Approximate values from a learned model for materials that may not exist (not calculations):

## BeSiB₂ (P222₁)
ML-r2SCAN results
formation energy: 0.04 eV/atom

## Y₂CrSc₃ intermetallic (P6₃/mmc), (101̄0) surface
ML-r2SCAN+rVV10 results
electron work function: 3.24 eV

## BaSr₈Ca₃ intermetallic (P3̄1m)
ML-r2SCAN results
plasma frequency: 1.94 eV

## Ca₂Pt₂Au intermetallic (C2/c), (311̄) surface
ML-RPBE results
RPBE adsorption energy of H: -0.40 eV

## LaGe₂Mg₂ (001) surface (I4/mmm)
ML-r2SCAN results
electron work function: 2.76 eV

## α-Cr, isolated S solute atom
ML-r2SCAN results
solution energy relative to the elemental solute: 1.29 eV

## amorphous Si59Zn18Nb16Zr7 oxide
ML-r2SCAN+rVV10 results
remark: a learned potential made the glass
energy of formation from the elements: -2.80 eV/atom

## c-BN(110) covered by WC
ML-r2SCAN with HSE06 band edges results
remark: this method failed a lab check
n-type Schottky barrier: 3.19 eV

## a-Ge₀.₄₃As₀.₅₁Sb₀.₀₆
ML-r2SCAN results
remark: a learned potential made the glass
static dielectric constant ε0: 22.3

## VGe₂Sn₂ (001) surface (I4/mmm)
ML-r2SCAN results
surface energy σ: 0.50 J/m^2

## AlSb(001) covered by VAu₂
ML-r2SCAN with HSE06 band edges results
remark: this method failed a lab check
n-type Schottky barrier: 1.06 eV

## 1L-ZrS₃ contacted by Nb(110)
ML-r2SCAN+rVV10 results
unrelaxed work of separation W_sep: 5.96 J/m^2

## CuBe₂O₂F (R3̄m)
ML-r2SCAN+U results
formation energy: -2.51 eV/atom

## Sc₈Zn₃Hg₃AsP (I4/mmm)
ML-r2SCAN results
plasma frequency: 2.41 eV

## monolayer Bi2Se3 on Ir(111)
ML-r2SCAN+rVV10 results
unrelaxed work of separation W_sep: 1.30 J/m^2

## CrPbO4 (P1)
ML-r2SCAN+U results
valence-band hole effective mass: 2.89 m₀

## magnesium titanium oxide MgTi₂O₃ (P1̄)
ML-r2SCAN+U results
compression modulus: 172 GPa

## Be₃Cd₃Si₆As₈P₄ (Cm)
ML-r2SCAN+rVV10, quasi-harmonic to first order results
r2SCAN-calculated average linear thermal expansivity at room temperature: 5.5 ppm/°C

## a-Ge₀.₂₁Te₀.₃₁Se₀.₄₈
ML-r2SCAN results
remark: a learned potential made the glass
static dielectric constant ε0: 13.1

## GeTh₁₃RuS₁₃ (R3)
ML-r2SCAN+rVV10 results
shear elastic modulus: 43.6 GPa

## Be7C2N2 (Pmma)
ML-r2SCAN results
shear elastic modulus: 204 GPa

## calcium vanadium platinum phosphide Ca₂VPt₇P₃ (I4̄m2), (001) surface
an ML model of the study of adsorption in HSE06 (starting from r2SCAN's structures) results
adsorption energy E_ads of OH calculated with the HSE06 hybrid functional: -0.67 eV

## SrSi2Ge12 (Pnma)
ML-r2SCAN results
remark: without LO-TO splitting
maximum zone-center phonon frequency (no LO-TO splitting): 372 cm^-1

## ZnIn₂CN₄ (110) surface (Pmn2₁)
an ML model of the study of adsorption in HSE06+D4 (starting from r2SCAN's structures) results
adsorption energy of fluorine from HSE06 with the D4 dispersion correction: 0.56 eV

## monolayer BiOCl on In(001)
ML-r2SCAN+rVV10 with HSE06 band edges results
remark: this method failed a lab check
n-type Schottky barrier: -0.29 eV

## β-AlIn₀.₂₅Ga₀.₇₅O₃/β-Al₁.₅Ga₀.₅O₃ heterostructure (substrate: β-Ga₂O₃(010))
an ML model of a dielectric-dependent hybrid + SOC results
remark: this method failed a lab check
ΔEv (β-AlIn₀.₂₅Ga₀.₇₅O₃ relative to β-Al₁.₅Ga₀.₅O₃): 0.05 eV

## a-W₀.₆₂Si₀.₃₈O₂.₆₂
ML-r2SCAN+rVV10 results
remark: a learned potential made the glass
Young's modulus of elasticity: 41.4 GPa

## AlN (P42/mnm), C on N's site, in the growth that favours it most
ML-r2SCAN with HSE06 band edges results
remark: further charges may be stable
formation energy for EF in the middle of the band gap: 1.56 eV

## aluminum bismuth phosphide Al₂₇BiP₂₆ (Fd3̄m)
ML-r2SCAN results
high-frequency dielectric constant ε∞ (r2SCAN): 7.75

## MgSiP₂(001) (I4̄2d) contacted by cubic MgPd(110)
ML-r2SCAN+rVV10 with HSE06 band edges results
remark: this method failed a lab check
n-type Schottky barrier: 0.78 eV

## lithium copper oxide LiCuO (I4/mmm), Mn_Cu
ML-HSE06 results
remark: further charges may be stable
trap level Et − Ev (0/+): 1.35 eV

## bismuth nickel tin oxide Bi₂NiSnO₆ (R3)
ML-HSE06 results
estimated band gap Eg: 3.91 eV